Approximate values from a learned model for real and hypothetical materials.

ML-r2SCAN+U predicts that FeIn$_2$LiS$_6$ in R-3, No. 148 (remark: without LO-TO splitting) has an ω$_{max}$(Γ) of 369 cm⁻¹.
ML-r²SCAN gives Hf3NbN4 in R-3m a room-temperature resistivity of 29.9 μΩ-cm.
ML-r²SCAN predicts that LiLuSn in P6$_3$mc, No. 186 has a bulk modulus K of 57 GPa.
ML-r²SCAN gives Er2CoGa8 in P4/mmm a bulk modulus K of 89 GPa.
ML-r²SCAN gives AlIr$_2$MnPd$_8$Ta$_2$ in Pmm2, No. 25 an estimated bandgap of 0.00 eV.
ML-r²SCAN predicts that ErLiNd$_6$Se$_{17}$Zr$_3$ in P4nc, No. 104 has a bulk modulus K of 65 GPa.
ML-r2SCAN+rVV10 gives amorphous hafnium yttrium zirconium oxide (Hf$_{0.63}$Y$_{0.26}$Zr$_{0.11}$O$_{1.87}$) (remark: a learned potential made the glass) a Young's modulus of elasticity of 139 GPa.
ML-r²SCAN predicts that AuPtY$_2$ in Fm-3m, No. 225 has a plasma frequency ω$_p$ of 6.13 eV.
ML-r2SCAN+rVV10 predicts that Pbcn CaB2O4(101) on 4H SiC(10-10) (remark: this method failed a lab check) has a work of separation (WoS) of 1.37 J/m².
ML-PBEsol+SOC predicts that B$_2$CrNb$_2$ in P4/mbm, No. 127 has a room-temperature resistivity of 29.6 μΩ-cm.
ML-r2SCAN+rVV10 with HSE06 band edges predicts that TiN(001)/zircon-type HfSiO$_4$(101) has a Schottky barrier height for electrons of 2.81 eV.
ML-r²SCAN gives Fe in Au at 650 K a segregation free energy at grain boundaries (ΔF$_{seg}$) of -0.10 eV.
an ML model of the study of adsorption in HSE06+D4 (starting from r2SCAN's structures) predicts that a (11-21)-oriented surface of LaNbNi in P-62m, No. 189 has a H adsorption energy (HSE06+D4) of -1.17 eV.
ML-HSE06 gives terbium orthophosphate (TbPO$_4$) in P2$_1$/c, No. 14 an electronic contribution to the dielectric constant of 3.17.
ML-r²SCAN predicts that Bi$_9$Fe$_2$Mg in I4/mcm, No. 140 has an E$_{form}$ of 0.16 eV per atom.
ML-DD-r2SCANH with spin-orbit coupling predicts that zinc gallium sulfide (ZnGa$_2$S$_4$) in I-4, No. 82 has an estimated bandgap of 4.12 eV.